# Estimates from a network trained on simulations for known or invented materials

La7VO7Se5 (Cmcm), Hf_La defect, Δμ at the growth limit of lowest defect ΔH_f by ML-r2SCAN with HSE06 band edges (remark: further charges may be stable) -> ΔH_f (E_F = E_VBM + E_g/2) 1.02 eV
FeTaO4 (P2/c), V_Ta defect, Δμ at the growth limit of lowest defect ΔH_f by ML-r2SCAN with HSE06 band edges (remark: further charges may be stable) -> ΔH_f (E_F = E_VBM + E_g/2) 6.39 eV